ML-HSE06 hybrid DFT predicts that amorphous Si81La16Sc3 oxynitride with 37% N (remark: a learned potential made the glass) has a predicted E$_{g}$ (with band tails) of 4.39 eV.